Surrogate-model predictions

cubic calcium fluoride (CaF2) in Fm-3m, No. 225, defect pair of a N-on-F substitution and a Mg-on-Ca substitution | surrogate DFT-HSE06 (remark: shallow levels aren't counted) | E(+2/+1) - E_VBM 2.37 eV
rhombohedral perovskite lanthanum aluminate, defect pair of a Ba-on-La substitution and an As-on-O substitution | estimated DFT-HSE06 (remark: shallow levels aren't counted) | E(+6/+4) - E_VBM 0.65 eV
h-boron nitride, defect pair of a F interstitial defect and a B antisite on the N site | ML-predicted DFT-HSE06 (remark: shallow levels aren't counted) | E(0/-1) - E_VBM 2.79 eV
wurtzite gallium nitride in P6_3mc, No. 186, defect pair of an Y-on-Ga substitution and a C-on-N substitution | ML-predicted DFT-HSE06 (remark: shallow levels aren't counted) | E(+5/+3) - E_VBM 0.03 eV
hexagonal lanthanum oxide, defect pair of a C interstitial defect and a F-on-O substitution | ML-predicted DFT-HSE06 (remark: shallow levels aren't counted) | E(+5/+3) - E_VBM 2.68 eV
4H-silicon carbide in P6_3mc, No. 186, defect pair of a N interstitial defect and a Te-on-Si substitution | estimated DFT-HSE06 (remark: shallow levels aren't counted) | E(+2/+1) - E_VBM 0.46 eV
rutile tin dioxide in P4_2/mnm, No. 136, defect pair of a Zn-on-Sn substitution and a C-on-Sn substitution | estimated DFT-HSE06 (remark: shallow levels aren't counted) | E(+1/0) - E_VBM 0.66 eV
alpha-alumina, defect pair of a Cl interstitial defect and a Fe-on-Al substitution | surrogate DFT-HSE06 (remark: shallow levels aren't counted) | E(-1/-2) - E_VBM 5.06 eV
alpha-quartz silica, defect pair of a Ga-on-Si substitution and a Ba-on-Si substitution | ML-predicted DFT-HSE06 (remark: shallow levels aren't counted) | E(-1/-2) - E_VBM 3.69 eV
rutile titanium dioxide in P4_2/mnm, No. 136, defect pair of a Li interstitial defect and a B-on-Ti substitution | ML-estimated DFT-HSE06 (remark: shallow levels aren't counted) | E(+1/0) - E_VBM 0.55 eV
HfSiO4 in I41/amd, La on Si's site next to P on O's site | ML-estimated DFT-HSE06 (remark: shallow levels aren't counted) | E(-1/-2) - E_VBM 3.98 eV
monoclinic zirconia in P2_1/c, No. 14, defect pair of a W-on-Zr substitution and an As-on-O substitution | ML-DFT-HSE06 (remark: shallow levels aren't counted) | E(+3/+1) - E_VBM 1.87 eV